Properties predicted by machine learning for real and hypothetical materials (not calculations).

With ML-HSE06, we obtain for LiMn3V4O12 [C2/m] an estimated band-gap energy of 1.1 eV.
Calculations on LaGa$_3$SiTeSe$_2$ [Pbcm, #57] with ML-GW (G0W0 from r²SCAN) yield an estimated band-gap energy of 1.1 eV.